Approximate values from a learned model:

Task: estimate the ML-r²SCAN+rVV10 with HSE06 band edges result for the ZrSiSe/TiS3 monolayer contact (remark: this method failed a lab check).
Answer: Schottky barrier to the conduction band 0.4 eV

Task: estimate the ML-r²SCAN+rVV10 with HSE06 band edges result for the NbN(100)/α-In2Se3 monolayer (octahedral In down) contact (remark: this method failed a lab check).
Answer: Schottky barrier to the conduction band -0.4 eV

Task: estimate the ML-r²SCAN+rVV10 with HSE06 band edges result for the TiSe2/ZrS2 monolayer contact (remark: this method failed a lab check).
Answer: Schottky barrier to the conduction band 0.5 eV

Q: What does ML-r²SCAN+rVV10 with HSE06 band edges give for monolayer h-BN on NbS2 (remark: this method failed a lab check)?
A: The Schottky barrier to the conduction band is 3.9 eV.

Task: estimate the ML-r²SCAN+rVV10 with HSE06 band edges result for the Pd(110)/Bi2Te3 monolayer contact (remark: this method failed a lab check).
Answer: Schottky barrier to the conduction band -0.3 eV

Task: estimate the ML-r²SCAN+rVV10 with HSE06 band edges result for monolayer SnSe2 on Ag(110) (remark: this method failed a lab check).
Answer: Schottky barrier to the conduction band 0.0 eV

Task: estimate the ML-r²SCAN+rVV10 with HSE06 band edges result for the Mg(0001)/arsenene monolayer contact (remark: this method failed a lab check).
Answer: Schottky barrier to the conduction band 0.6 eV

Q: What does ML-r²SCAN+rVV10 with HSE06 band edges give for the TiSe2/Bi2Se3 monolayer contact (remark: this method failed a lab check)?
A: The Schottky barrier to the conduction band is 0.0 eV.